Surrogate-model predictions

crystal, functional, work per unit area to separate the interface into two free surfaces [J/m²]
Fm3̄m ScSe(100)/P6₃/mmc Co(101̄1), ML-estimated r2SCAN+rVV10, 2.1